Estimates, from a fitted model

Columns: ML-estimated work function Φ [eV]; ML-estimated formation enthalpy [eV per atom]; ML-estimated Debye temperature [kelvin]; ML-estimated volume per atom V₀ [Å^3]; ML-estimated compression modulus [GPa]
La5Sn3: 2.9 -0.79 195 33.4 49
Pt3Mo: 5.4 -0.22 314 14.88 270
LuC: 2.9 -0.58 386 14.94 140
NaCe3Cr2Te8: 4.3 -1.14 177 29.0 47
ScGa15: 4.3 -0.16 284 18.24 67
FeC2: 4.8 0.31 750 8.37 230
ErGaO3: 4.3 -3.14 486 11.82 190
P4CuSi2: 5.2 -0.26 450 17.64 90
SrCuSPt: 3.5 -1.00 240 20.0 90
BaNi6: 3.4 -0.08 327 14.47 110
Se5F4: 5.6 -0.90 156 21.0 13
Nb0.5737Ti0.1913B2: 4.5 -0.73 901 8.81 250
Pr3Bi4Ir: 3.7 -0.88 178 28.6 73
La0.1Ca0.9B6: 2.8 -0.44 831 10.30 170
Lu0.75Ho0.25: 3.2 -0.12 179 29.7 46
Ce0.15Ca0.85B6: 2.7 -0.45 825 10.17 160